## Ba(110) on LiCl(110) (rock salt type)
ML-r2SCAN+rVV10 results
remark: this method failed a lab check
work of separation: 0.4 J/m²

## MgS/Al0.5Ga0.5As0.8125P0.1875 heterostructure on GaAs(001)
ML-HSE06 with spin–orbit coupling results
remark: this method failed a lab check
hole barrier from the first layer into the second: -2.3 eV